About these data: all values are estimated by a machine-learned model of the named method and are neither calculated nor measured. Some random noise has been added.

Result for a single H atom replacing N paired with H occupying one N site at nearest-neighbour distance in BN (F-43m) (remark: all defects neutral), ML-HSE06 level, defect-pair binding energy: -0.35 eV.
Based on ML-HSE06, the binding energy (energy released when two neutral defects form a neutral pair) for a complex of the Pt interstitial and Sb on the Hf sublattice at nearest-neighbour separation in HfSiO4 is estimated at about 2.61 eV.
Here the pair binding energy (neutral charge states, negative if unbound) for a complex of Cu on the Te sublattice and an added Ag atom on top of the layer at nearest-neighbour separation in monolayer MoTe2 is given by ML-HSE06 as about 1.9 eV.
Note on the Ru_Al substitutional defect in the first coordination shell of In at a site normally held by Al in zinc-blende AlAs (remark: all defects neutral): defect-defect binding energy with ML-HSE06 is 0.4 eV.
For the pairwise binding energy of a single Co atom replacing Ga as a nearest neighbour of Y substituting for Ga in InGaAs2 (remark: all defects neutral), ML-HSE06 yields about 0.31 eV.
